Estimates from a network trained on simulations for possibly hypothetical materials.

| Crystal | Functional | Grain-boundary segregation free energy ΔG_seg [eV] |
|---|---|---|
| Al(Hf) alloy at 600 K | ML-r2SCAN | -0.33 |
| Ba dissolved in Co (hcp) at 700 K | ML-r2SCAN | -2.05 |
| Au(K) alloy at 900 K | ML-r2SCAN | -0.90 |
| Cu(Sn) alloy at 700 K | ML-r2SCAN | -0.61 |